These calculated values have been blurred a little, so none is exact

According to approximate r2SCAN, interstitial vanadium diffusion in rutile titanium dioxide (P42/mnm, #136) (charge state +5) (remark: In r2SCAN a form with the displaced host atom further from the guest, or the host further rearranged, lies up to 0.3 eV below the lowest compact form) has a [0 0 1] migration barrier of 0.41 eV.

According to approximate r2SCAN, B_i migration in hexagonal lanthanum oxide (P-3m1, #164) (charge state -1, unpaired electrons: 2) (remark: If the spin changes on the way, to 0 unpaired electrons, the barrier in r2SCAN could be as low as 1.32 eV; If the spin changes on the way, to 0 unpaired electrons, the barrier in HSE06 could be as low as 1.39 eV) has a ΔE_m for migration in the (0 0 1) plane of 1.73 eV.

According to approximate r2SCAN, N_i migration in 3C-silicon carbide (F-43m, #216) (charge state 0, unpaired electrons: 1) has a three-dimensional migration energy of 1.98 eV.